Read every value below as a machine-learned estimate of what the stated method would give, not as a calculation or measurement. Some random noise has been added.

Estimated HSE06 puts the pair binding strength (energy by which the neutral pair lies below its separate neutral constituents) for a vacancy left by a missing Hf atom adjacent to substitutional Fe on the Hf site in hafnon, HfSiO4 at 0.89 eV.
If you need the pairing energy (isolated neutral defects minus neutral pair, positive if bound) for the nearest-neighbour pair of an extra Pt atom between lattice sites and Sn on the W sublattice in WSe2 (P63/mmc), estimated HSE06 gives 1.3 eV.
Estimated HSE06 predicts the neutral binding energy (referenced to the two isolated neutral defects, positive if pairing is favoured) for C on the O sublattice paired with one Cr atom in an interstitial position at nearest-neighbour distance in bixbyite In2O3 to be 4.2 eV.
Note that the estimated HSE06 pair binding energy (neutral charge states, negative if unbound) for an adsorbed Cl atom and substitutional C on the Te site in adjacent positions in the monolayer MoTe2 lattice is 1.3 eV.
The estimated HSE06 prediction for the pair binding energy (energy of the isolated neutral defects minus that of the neutral pair) of the first-neighbour pair formed by an extra Mo atom between lattice sites and Sb occupying one O site in Ga2O3 (C2/m) is 1.8 eV.
According to estimated HSE06, the binding energy (energy released when two neutral defects form a neutral pair) for substitutional Te on the O site and the F_O substitutional defect side by side in Al2O3 (C2/m) equals -0.4 eV.
For the pair binding energy for the Fe interstitial immediately neighbouring Si at a site normally held by Se in zinc-blende ZnSe (remark: all defects neutral), the estimated HSE06 value is 3.1 eV.
Within the estimated HSE06 approximation, the pair binding energy (neutral charge states, negative if unbound) for the 1NN complex of interstitial Hf with Mo on the Ti sublattice in TiO2 (I41/amd) takes the value 2.34 eV.
